Machine-learning estimates for materials that may not exist (not first-principles results).

- Bi₄La₅S₄Sb₆ [P4/mmm, no. 123]: ML-r²SCAN+rVV10 bulk modulus 62 GPa
- P₂SiZn [I-42d, no. 122]: ML-r²SCAN+rVV10 bulk modulus 96 GPa
- AsCaSY [R3m, no. 160]: ML-r2SCAN meta-GGA bulk modulus 66 GPa
- GeHf₇O₃₂Sn₈ [Fmmm, no. 69]: ML-r2SCAN meta-GGA bulk modulus 216 GPa
- Mg2MoGa3 [Cmcm]: ML-r2SCAN meta-GGA bulk modulus 91 GPa
- H₅Li₄V [I4/m, no. 87]: ML-r2SCAN meta-GGA bulk modulus 47.2 GPa
- Ge₉La₁₇N₃₃Sc₄ [F-43m, no. 216]: ML-r2SCAN meta-GGA bulk modulus 133 GPa
- Cu₂NbO₂S₂Ta [R3m, no. 160]: ML-DFT (PBEsol) bulk modulus 157 GPa
- Ga₇Gd₂₄O₄₈Sc [Cm, no. 8]: ML-r2SCAN meta-GGA bulk modulus 145 GPa
- Mg4AsP3 [P21]: ML-r²SCAN+rVV10 bulk modulus 61 GPa
- ErHg [Pm-3m, no. 221]: ML-r2SCAN meta-GGA bulk modulus 77 GPa
- Mn₂Na₂O₁₁Se₂Zn [P2₁2₁2₁, no. 19]: ML-r²SCAN+U+rVV10 bulk modulus 67 GPa